{"formula": "Pnnm Bi2O2S(021) on P-3m1 La2O2Se(0001)", "xc": "ML-r2SCAN+rVV10 with HSE06 band edges", "Ev(Bi2O2S) - Ev(La2O2Se) [eV]": -0.3}
{"formula": "Rb2ZnSn", "sg": "Cmcm", "xc": "ML-r²SCAN", "total (electronic + ionic) dielectric constant": 13}